Estimates, from a fitted model

ML-estimated volume per atom [Å³]:
NiB2: 7.75
YbCsTe2: 38.0
NdBaCuS3: 23.9
NaAgTiBi3HO8: 13.78
Pt7OSe5Br: 19.62
InPtPd2: 15.72
Ba4YRu3O12: 14.30
Na3Pt13: 16.82